Compound & Symmetry & System & Theory & Remark & Result \\
\hline
Al(001) coating on ZrO₂(001) (baddeleyite structure) & - & - & ML-r2SCAN+rVV10 & this method failed a lab check & ideal work of separation (W_sep) 1.29 J/m² \\
monoclinic Zn₃Mo₂O₉(001)/yellow TlI(010) stack & - & - & ML-r2SCAN+rVV10 & this method failed a lab check & separation work 0.45 J/m² \\
Yb₂Pa₂O₇ & Fd3̄m & neutral O vacancy, μ_O at the O-rich limit & ML-r2SCAN & - & formation enthalpy 5.83 eV \\
NaCoMnCl₆ & P1 & - & ML-r2SCAN+U+rVV10 & - & hole effective mass 4.8 mₑ \\
AgHgZnBeAlTe5 & C2 & (001) surface & ML-r2SCAN+rVV10 & - & surface formation energy 0.45 J/m² \\
crystalline Zr₃TiN₄–HfO₂ interface & - & - & ML-r2SCAN & a learned potential made the glass; this method failed a lab check & Φm,eff 3.45 eV \\
Sr₃Sb₂Si₃O₁₂ & Ia3̄d & - & ML-r2SCAN0 & - & static relative permittivity 14.5 \\
Na2Sr6Sn5O9 & Pmc21 & interstitial Sr, in the growth that favours it most & ML-r2SCAN with HSE06 band edges & further charges may be stable & midgap formation energy 3.30 eV \\
ordered Mg₀.₅Zn₀.₅O & Cm & Fe atom occupying a Mg lattice site & ML-DD-RSH-CAM & further charges may be stable & (1+/0) donor level above the valence band 4.36 eV \\
K₈As₂Se & P3m1 & - & ML-r2SCAN & - & G-modulus 7.3 GPa \\
Zr₆ZnSn(210) slab & Pm3̄ & - & ML-r2SCAN & - & electron work function 3.76 eV \\
LiBe4Al2AgTe8 & P21/c & Al vacancy & ML-r2SCAN+rVV10 with HSE06 band edges & further charges may be stable & (1+/0) donor level above the valence band 0.30 eV \\
NbNi₄Ag & F4̄3m & - & ML-r2SCAN & - & Drude plasma frequency 2.89 eV \\
Ac(OH)S(0001) slab & P3m1 & - & ML-r2SCAN+rVV10 & - & E_vac − E_VBM 4.51 eV \\
NaGeCl₃(112̄6) slab & R3c & - & ML-r2SCAN+rVV10 & - & surface formation energy 0.22 J/m² \\
Tl₂LaSbSe₄(011̄2) slab & R3̄m & - & ML-r2SCAN+rVV10 & - & surface formation energy 0.37 J/m² \\